Predictions of a model fitted to DFT for known or invented materials

compound  space group  case  functional  remark  result
monoclinic Ta12VO33  No. 5  Va_O⁰ defect, O-rich conditions  ML-r2SCAN  -  formation energy E_f 0.3 eV
interface of InxGa1−xN (x = 0.0625) with Mg0.1875Cd0.25Zn0.5625O grown on ZnO(0001)  -  -  ML-HSE06 + spin-orbit coupling  this method failed a lab check  Ev(In0.0625Ga0.9375N) - Ev(Mg0.1875Cd0.25Zn0.5625O) 0.1 eV
cubic CaZn7Se8  No. 216  v_Zn⁰ defect, Zn-rich conditions  ML-r2SCAN  -  formation energy E_f 3.6 eV
melt-quenched amorphous WTaFe (atomic ratio W:Ta:Fe = 60:31:9)  -  -  ML-r2SCAN  a learned potential made the glass; the modulus is about 15% above a fully relaxed glass's  Young's modulus E 191 GPa